potassium copper phosphide (K3Cu3P2) (space group R-3m) / ML-HSE06 / electronic dielectric constant 6.0
β-Al0.25In0.5Ga1.25O3/β-Al1.25In0.25Ga0.5O3 on β-Al0.5Ga1.5O3(010) / an ML model of a dielectric-dependent hybrid + SOC (remark: this method failed a lab check) / valence band offset ΔE_v (positive if lower in β-Al1.25In0.25Ga0.5O3) 0.3 eV
antifluorite Mg2C, zinc-for-magnesium substitution (Zn(Mg)) / ML-HSE06 (remark: further charges may be stable) / (+/0) donor level above the valence band 0.0 eV
VLi2O2Cl (space group C2/m) / ML-r2SCAN+U / hole effective mass m_p* 5 m_e
Fm-3m NaBr (100) on F-43m BeSe (110) / ML-r2SCAN+rVV10 with HSE06 band edges / valence band offset ΔE_v (positive if lower in BeSe) -1.3 eV
amorphous silicon-selenium-sulfur (14 at.% Si, 41 at.% Se and 45 at.% S) / an ML model of a learned potential / mass per unit volume 2.7 g cm⁻³
BiAg6SF13 (space group Cc) / ML-r2SCAN / G-modulus 10 GPa
AlAs0.5625Sb0.4375/GaSb on GaSb(001) / ML-HSE06 + SOC (remark: this method failed a lab check) / valence band offset ΔE_v (positive if lower in GaSb) -0.6 eV
TaBa/a-Al2O3 / ML-r2SCAN (remark: a learned potential made the glass) / unrelaxed work of separation 2.1 J/m^2
lithium gallium aluminum oxide (Li4GaAl3O8) (space group R-3m), Li/Al site exchange, charge: 0 / ML-r2SCAN / formation energy of a close antisite pair 1.4 eV
amorphous Te22.4Ti13.7Si1.9O34.1N27.9 / ML-r2SCAN with HSE06's shift (remark: a learned potential made the glass; this method failed a lab check) / predicted E_g (Tauc) 2.6 eV
Pr3Sc3As7Au3 (space group I-4m2) / ML-r2SCAN / formation energy from the elements -1.2 eV atom⁻¹
scandium palladium phosphide (ScPd4P2) (space group P4_2/mnm), (110) face / ML-r2SCAN / WF 4.6 eV
magnesium zinc tin arsenide (MgZnSn2As4) (space group I-4), carbon-for-arsenic substitution (C(As)) / ML-DD-RSH-CAM (remark: further charges may be stable) / (0/-) acceptor level above the valence band 0.0 eV
Ba2SrPo3 (space group Immm) / ML-r2SCAN+rVV10 / hole effective mass m_p* 0.6 m_e
amorphous Sb4Se56Te40 / ML-r2SCAN+rVV10 (remark: a learned potential made the glass) / formation energy per atom 0.1 eV atom⁻¹